Surrogate-model predictions

Compound  Symmetry  System  Theory  Hopping barrier for long-range diffusion [eV]
SiC  P63mc  interstitial Ca atom in the +2 charge state, 4H  estimated HSE06  2.3
bixbyite In2O3  -  +3 state of P on interstitial sites  surrogate r2SCAN  1.59